LaZnOx glass (La:Zn = 76:24)
functional: ML-r2SCAN with HSE06's shift
remark: a learned potential made the glass; this method failed a lab check
predicted optical band gap E_g from the Tauc plot: 4.47 eV

triclinic C16H18Cl2N2SZn in P-1
functional: ML-HSE06
predicted bandgap energy: 3.47 eV

orthorhombic Cs2K3NpO6 in Pmmm
functional: ML-r2SCAN
CBM effective mass: 33 m₀

Al0.48Si0.48Ti0.04Ox glass
functional: ML-HSE06
remark: a learned potential made the glass
predicted band gap including tail states: 4.77 eV

Ag in P63/mmc, dilute Zr solute
functional: ML-r2SCAN
enthalpy of solution from the pure element: 0.44 eV

Ge-Al-Sc-O-N glass (cation ratio Ge:Al:Sc = 45:42:13, N/(N+O) = 0.23)
functional: an ML model of a learned potential
mass density (ρ): 3.61 g cm⁻³

tetragonal La2GeS in I41/amd
functional: ML-r2SCAN
bulk modulus B: 66 GPa

monoclinic Sr3Sc2P4 in C2/c
functional: ML-r2SCAN
isotopically pure average lattice thermal conductivity at room temperature (r2SCAN, BTE): 2.09 W/m·K

monoclinic CuMg2AlS4 in Pm, V_Cu defect
functional: ML-DD-RSH-CAM
remark: further charges may be stable
transition level ε(1-/0) measured from the VBM: 0.87 eV

cubic RaAu(221) in Pm-3m
functional: ML-r2SCAN
work function φ: 2.30 eV

hexagonal hafnium metal in P63/mmc, phosphorus dissolved at low concentration
functional: ML-r2SCAN
enthalpy of solution from the pure element: -0.81 eV

orthorhombic MgHgS2(100) in Pna21
functional: an ML model of the study of adsorption in HSE06+D4 (starting from r2SCAN+rVV10's structures)
HSE06+D4 adsorption energy of sulfur: 0.66 eV